| compound | space group | case | functional | result |
|---|---|---|---|---|
| CaCuSe₂ | P2₁/c | at T = 300 K | ML-r²SCAN+rVV10 | lattice thermal conductivity κl in the absence of isotopic disorder 1.26 W/m·K |
| Ni(OH)F | P212121 | at 300 K | ML-DFT-r2SCAN | lattice thermal conductivity κl in the absence of isotopic disorder 9.0 W/m·K |
| Bi₁₆O₂₅ | P1 | - | ML-DFT-r2SCAN | κL (avg., isotopically pure, 300 K, r2SCAN-BTE) 0.73 W/m·K |
| SrRaZnAsP | Cmc2₁ | at T = 300 K | ML-DFT-r2SCAN | lattice thermal conductivity κl in the absence of isotopic disorder 1.53 W/m·K |
| Sc₉Ta₃Sn₃N₁₀O₁₂ | Cm | at T = 300 K | ML-DFT-r2SCAN | lattice thermal conductivity κl in the absence of isotopic disorder 9.1 W/m·K |
| yttrium orthoborate | C2/c | temperature: 300 | ML-DFT-r2SCAN | κL (avg., isotopically pure, 300 K, r2SCAN-BTE) 7.4 W/m·K |
| Rb₆Li₂Cu₄Te₃S₃ | Amm2 | - | ML-r²SCAN+rVV10 | κL (avg., isotopically pure, 300 K, r2SCAN-BTE) 0.70 W/m·K |
| Tl₂Mn₃F₈ | R-3m | at T = 300 K | ML-r²SCAN+U | lattice thermal conductivity κl in the absence of isotopic disorder 1.15 W/m·K |
| MgZnMnF₆ | P312 | at T = 300 K | ML-r²SCAN+U | lattice thermal conductivity κl in the absence of isotopic disorder 5.7 W/m·K |
| TbCu3S3 | C2/m | temperature: 300 | ML-r²SCAN+rVV10 | κL (avg., isotopically pure, 300 K, r2SCAN-BTE) 1.19 W/m·K |
| ZnIn₂GeO₆ | R3 | - | ML-DFT-r2SCAN | κL (avg., isotopically pure, 300 K, r2SCAN-BTE) 7.2 W/m·K |
| NaLi₂Zn₂P₄HO₁₄ | P2₁ | at T = 300 K | ML-DFT-r2SCAN | lattice thermal conductivity κl in the absence of isotopic disorder 1.52 W/m·K |